Estimates for ideal, clean interfaces

| compound | functional | interface separation energy [J/m2] |
|---|---|---|
| P63/mmc YSF(0001) on Fdd2 Ag2O3(110) | estimated r2SCAN+rVV10 | 1.47 |